Machine-learning estimates for possibly hypothetical materials (not first-principles results)

NbVO4F2 (P-1) by ML-r2SCAN+rVV10 → modulus of elasticity in shear 38 GPa
tetragonal palladium copper boride Pd5Cu5B2 (No. 107) by ML-r²SCAN → bare plasma frequency ω_pl 4.4 eV
triclinic Ba4SrAgSn2Sb5 (No. 2), silver-on-strontium antisite defect, in the growth that favours it most by ML-r2SCAN+rVV10 with HSE06 band edges (remark: further charges may be stable) → defect formation energy at mid-gap 1.0 eV
Li3Y3PbF16 (P-4) by ML-HSE06 → predicted band gap E_g 5.3 eV
trigonal hafnium technetium germanide Hf15TcGe16 (No. 156) by ML-r²SCAN → predicted band gap E_g 0.0 eV
cubic strontium bismuth nitride Sr3BiN (No. 221), vacancy-mediated strontium self-diffusion, ion charge: 2, path: the easiest by ML-r2SCAN on a learned potential's paths → migration energy ΔE_m 0.8 eV
tetragonal intermetallic Sr3LaPd4 (No. 123), (102) surface by ML-RPBE → E_ads(O) from RPBE -1.5 eV
rhombohedral bismuth magnesium oxide Bi2Mg4O9 (No. 167) by ML-HSE06 → predicted band gap E_g 2.8 eV